These calculated values have been blurred a little, so none is exact

We ran approximate HSE06 on a nearest-neighbor pair of C in place of one N atom and C in place of one N atom in wurtzite AlN (remark: C_N–C_N(+4) may not be converged) and found that its binding energy associated with C_N(+1) + C_N(+3) → C_N–C_N(+4) is 3.32 eV.
When Ti on Hf's site next to interstitial O in polar orthorhombic HfO2 [Pca21] is calculated with approximate HSE06, the (0/-2) level measured from the valence band maximum is 2.48 eV.